cubic ZnPdFeV (F4̄3m, #216) was studied in ML-r2SCAN, where its r.m.s. Fermi speed equals 3.1 ×10⁵ m/s.
monoclinic FeGa₂Ag₅ (P2₁/m, #11) was studied in ML-r2SCAN, where its L* equals 87.
a (0001)-oriented rhombohedral Cr₃GaMn₂Se₈ surface (R3̄m, #166) was studied in ML-r2SCAN, where its predicted Eg(surface) equals 0.1 eV.
triclinic ZnK₂As (P1, #1) was studied in ML-r2SCAN+rVV10 shifted to the HSE06 gap, where its RI (long-wavelength limit) equals 2.5.